# Predictions of a model fitted to DFT for real and hypothetical materials

ML-r²SCAN predicts that I2UO6(11-21) surface (P321) has a surface energy of 0.35 J/m². ML-r²SCAN gives Rh4AgGa5 (P4/mmm) a plasma frequency of 4.64 eV. ML-r2SCAN+rVV10 predicts that a-Ge6Se7S87 (remark: a learned potential made the glass) has a density of 2.28 g/cm³. ML-r2SCAN+rVV10 gives Th2S5 (Pbcn) a mean lattice thermal conductivity with one isotope of each element at 300 K by the Boltzmann equation in r2SCAN of 2.43 W/(m K). ML-r²SCAN predicts that WTaLiN4 (Pmn21) has a shear modulus of 58 GPa. ML-r2SCAN with HSE06's shift predicts that a-Hf0.73Ti0.27O1.333N0.444 (remark: a learned potential made the glass; this method failed a lab check) has a predicted Tauc gap of 3.41 eV. ML-r²SCAN gives In and Sn on each other's sites in MgIn2SnP4 (I-42m) (charge: 0) an energy to exchange two nearby atoms of 0.25 eV. ML-r²SCAN gives ordered La2In0.5Al0.5 (C2/m) an energy of formation of -0.36 eV per atom. ML-r2SCAN on a learned potential's paths gives migration of the lithium vacancy in BiAg2YbLi4B2O9 (P21/c) (ion charge: 1, path: the easiest) a migration barrier of 0.69 eV. ML-r²SCAN gives TiSr16Ge15O48(110) surface (P-1) a surface energy of 1.27 J/m². an ML model of a learned potential predicts that a-Ga4As5Sb91 has a density of 5.71 g/cm³. ML-r²SCAN gives the (10-12) surface of Zr5Si3 (P63/mcm) a work function of 3.83 eV. ML-r²SCAN predicts that ordered BaIn0.5Ga0.5 (P4/mmm) has a plasma frequency of 4.21 eV. ML-r2SCAN+rVV10 gives the V(110)–1L-PtTe2 interface a unrelaxed work of separation of 2.19 J/m². ML-r2SCAN and r2SCAN+rVV10 predicts that CsCdF3 (Pnma) has a static permittivity of 8.0. ML-HSE06 predicts that ReCa2NaO6 (Fm-3m) has an electronic permittivity of 3.88. ML-r²SCAN gives a dilute solid solution of silver in face-centered cubic nickel a heat of solution from its element of 1.27 eV. ML-LDA gives ordered Hf0.75Ti0.25 (Imm2) a bulk modulus of 119 GPa. ML-HSE06 predicts that a chromium-for-platinum substitution (Cr(Pt)) in PtNaCsAs2 (Cmcm) (remark: further charges may be stable) has a transition level above valence band (+1/0) of 0.13 eV. ML-r2SCAN+rVV10 with HSE06 band edges predicts that orthorhombic CaSnO3(010)/tetragonal AgYTe2(100), coincidence cell 2 has a valence offset (film less substrate) of -3.30 eV. ML-r²SCAN gives InGaP2(001) covered by Nb5Sb4 an interface energy of 0.65 J/m². ML-r²SCAN predicts that amorphous Al51B32As17 oxide (remark: a learned potential made the glass) has a static dielectric constant of 6.67. ML-r2SCAN+rVV10 predicts that a-Zr0.43Si0.32Al0.25O1.184N0.461 (remark: a learned potential made the glass) has a density of 4.13 g/cm³. ML-r²SCAN predicts that AuLa on amorphous Al2O3 (remark: a learned potential made the glass) has a unrelaxed work of separation of 2.47 J/m². ML-r2SCAN+rVV10 predicts that SnMgAg2Te4 (P-42m) (temperature: 300 K) has an isotopically pure lattice thermal conductivity of 1.20 W/(m K). ML-r2SCAN+rVV10 gives Be4OS3 (Cm) a shear modulus of 80 GPa. ML-r²SCAN gives the (110) surface of MgGa3GeN5 (C2221) a surface energy of 1.90 J/m². ML-r2SCAN with hybrid band edges gives amorphous Mg0.9Sn0.1O1.1 on monolayer WSe2 (remark: a learned potential made the glass; this method failed a lab check) an electron barrier of 1.57 eV. ML-r²SCAN predicts that Cr5B6 (P63/mcm) has a mean linear thermal expansion at 300 K of 6.2 ppm/K. ML-r2SCAN on a learned potential's paths gives Au migration by the vacancy mechanism in AuFeSn (P-62m) (path: the easiest) a migration barrier of 0.67 eV. ML-r2SCAN+rVV10 with HSE06 band edges predicts that a phosphorus-for-sulfur substitution (P(S)) in ordered Mg0.25Hg0.75S (P-43m) (in the growth regime where the defect forms most readily) (remark: further charges may be stable) has a formation energy with Fermi level in mid gap of 1.59 eV. ML-r²SCAN gives zinc metasilicate (ZnSiO3) (Pna21) (temperature: 300 K) an isotopically pure lattice thermal conductivity of 2.73 W/(m K).